Q: What does ML-HSE06+SOC give for the Al0.625Ga0.375P0.625Sb0.375/InAlP (6.25% In) heterojunction grown on GaAs(001)?
A: The estimated band gap E_g of Al0.625Ga0.375P0.625Sb0.375 is 1.4 eV.

Task: estimate the ML-HSE06+SOC result for the AlN/InGaN (18.75% In) heterojunction grown on AlN(0001).
Answer: estimated band gap E_g of AlN 5.3 eV

Task: estimate the ML-HSE06+SOC result for GaAs0.0625P0.375Sb0.5625/InAs0.25P0.75 on InP(001).
Answer: estimated band gap E_g of GaAs0.0625P0.375Sb0.5625 1.0 eV

Task: estimate the ML-HSE06+SOC result for the In0.8125Al0.1875As0.8125Sb0.1875/Hg0.25Cd0.75S0.375Se0.4375Te0.1875 heterojunction grown on In0.375Al0.625Sb(001).
Answer: estimated band gap E_g of In0.8125Al0.1875As0.8125Sb0.1875 0.24 eV

Task: estimate the ML-HSE06+SOC result for the GaAsP (6.25% P)/SiGe (40.625% Ge) heterojunction grown on Si0.53125Ge0.46875(001).
Answer: estimated band gap E_g of GaAs0.9375P0.0625 1.3 eV

Q: What does ML-HSE06+SOC give for the AlGaP (81.25% Al)/GaAsP (62.5% P) heterojunction grown on InP(001)?
A: The estimated band gap E_g of Al0.8125Ga0.1875P is 1.3 eV.

Q: What does ML-HSE06+SOC give for the AlAsSb (18.75% Sb)/GaAsP (43.75% P) heterojunction grown on In0.25Ga0.75As(001)?
A: The estimated band gap E_g of AlAs0.8125Sb0.1875 is 1.6 eV.

Task: estimate the ML-HSE06+SOC result for the MgSe/Al0.25Ga0.75P0.0625Sb0.9375 heterojunction grown on InP(001).
Answer: estimated band gap E_g of MgSe 3.6 eV

Task: estimate the ML-HSE06+SOC result for the In0.6875Ga0.3125As0.5P0.5/Cd0.4375Mg0.5625S0.625Se0.375 heterojunction grown on InP(001).
Answer: estimated band gap E_g of In0.6875Ga0.3125As0.5P0.5 1.0 eV

Task: estimate the ML-HSE06+SOC result for the AlAsSb (93.75% Sb)/AlGaSb (75% Al) heterojunction grown on In0.875Al0.125As(001).
Answer: estimated band gap E_g of AlAs0.0625Sb0.9375 1.4 eV

Q: What does ML-HSE06+SOC give for AlAs0.25P0.75/In0.125Al0.375Ga0.5As on InP(001)?
A: The estimated band gap E_g of AlAs0.25P0.75 is 1.5 eV.

Q: What does ML-HSE06+SOC give for the In0.4375Al0.5625As0.75P0.25/AlGaAs (75% Al) heterojunction grown on Al0.875Ga0.125P(110)?
A: The estimated band gap E_g of In0.4375Al0.5625As0.75P0.25 is 1.0 eV.

Task: estimate the ML-HSE06+SOC result for ZnSe0.1875Te0.8125/In0.875Al0.125As0.25P0.75 on AlSb(001).
Answer: estimated band gap E_g of ZnSe0.1875Te0.8125 1.6 eV

Q: What does ML-HSE06+SOC give for the In0.3125Ga0.6875As0.3125Sb0.6875/InGaAs (93.75% In) heterojunction grown on GaSb(001)?
A: The estimated band gap E_g of In0.3125Ga0.6875As0.3125Sb0.6875 is 0.27 eV.

Task: estimate the ML-HSE06+SOC result for the CdSeTe (62.5% Te)/CdMgTe (12.5% Cd) heterojunction grown on CdTe(110).
Answer: estimated band gap E_g of CdSe0.375Te0.625 1.0 eV

Q: What does ML-HSE06+SOC give for In0.0625Al0.1875Ga0.75As0.1875Sb0.8125/In0.25Ga0.75As on GaP(110)?
A: The estimated band gap E_g of In0.0625Al0.1875Ga0.75As0.1875Sb0.8125 is 0.29 eV.

Q: What does ML-HSE06+SOC give for the AlGaAs (37.5% Al)/In0.3125Al0.6875As0.8125Sb0.1875 heterojunction grown on AlP(001)?
A: The estimated band gap E_g of Al0.375Ga0.625As is 1.7 eV.

Task: estimate the ML-HSE06+SOC result for the InGaAs (12.5% In)/In0.25Al0.75As0.75Sb0.25 heterojunction grown on GaAs(110).
Answer: estimated band gap E_g of In0.125Ga0.875As 1.1 eV

Q: What does ML-HSE06+SOC give for the InGaP (68.75% In)/Hg0.0625Zn0.25Cd0.6875S0.0625Se0.9375 heterojunction grown on InP(001)?
A: The estimated band gap E_g of In0.6875Ga0.3125P is 1.3 eV.

Task: estimate the ML-HSE06+SOC result for the AlSb/MgSeTe (37.5% Te) heterojunction grown on AlAs0.625Sb0.375(110).
Answer: estimated band gap E_g of AlSb 0.9 eV

Task: estimate the ML-HSE06+SOC result for the In0.3125Al0.375Ga0.3125Sb/InPSb (50% Sb) heterojunction grown on ZnTe(110).
Answer: estimated band gap E_g of In0.3125Al0.375Ga0.3125Sb 0.8 eV

Task: estimate the ML-HSE06+SOC result for the MgSe/AlAs heterojunction grown on In0.275Al0.725As(001).
Answer: estimated band gap E_g of MgSe 3.4 eV

Task: estimate the ML-HSE06+SOC result for the ZnCdSe (56.25% Zn)/CdMgS (87.5% Cd) heterojunction grown on InP(001).
Answer: estimated band gap E_g of Zn0.5625Cd0.4375Se 1.8 eV

Task: estimate the ML-HSE06+SOC result for AlAs0.125P0.75Sb0.125/In0.6875Ga0.3125Sb on In0.0625Al0.9375As(001).
Answer: estimated band gap E_g of AlAs0.125P0.75Sb0.125 1.5 eV

Task: estimate the ML-HSE06+SOC result for GaAs0.4375Sb0.5625/Al0.6875Ga0.3125As0.3125Sb0.6875 on InAs(001).
Answer: estimated band gap E_g of GaAs0.4375Sb0.5625 0.35 eV

Q: What does ML-HSE06+SOC give for the In0.5625Al0.4375As0.8125Sb0.1875/AlAsSb (87.5% Sb) heterojunction grown on InAs0.9375Sb0.0625(001)?
A: The estimated band gap E_g of In0.5625Al0.4375As0.8125Sb0.1875 is 0.8 eV.

Q: What does ML-HSE06+SOC give for the AlAs/AlGaP (93.75% Al) heterojunction grown on GaP(001)?
A: The estimated band gap E_g of AlAs is 1.6 eV.

Q: What does ML-HSE06+SOC give for In0.0625Al0.9375Sb/In0.4375Ga0.5625P0.4375Sb0.5625 on Al0.0625Ga0.9375Sb(001)?
A: The estimated band gap E_g of In0.0625Al0.9375Sb is 1.4 eV.

Task: estimate the ML-HSE06+SOC result for the InAlAs (62.5% In)/In0.125Al0.5625Ga0.3125As0.125Sb0.875 heterojunction grown on AlSb(001).
Answer: estimated band gap E_g of In0.625Al0.375As 0.6 eV

Q: What does ML-HSE06+SOC give for the InGaAs (25% In)/InP heterojunction grown on InAs(110)?
A: The estimated band gap E_g of In0.25Ga0.75As is 0.22 eV.

Q: What does ML-HSE06+SOC give for In0.8125Al0.1875P/GaAs0.1875Sb0.8125 on AlAs0.875Sb0.125(001)?
A: The estimated band gap E_g of In0.8125Al0.1875P is 1.9 eV.

Q: What does ML-HSE06+SOC give for the InGaAs (75% In)/InAsP (31.25% P) heterojunction grown on GaSb(110)?
A: The estimated band gap E_g of In0.75Ga0.25As is 0.22 eV.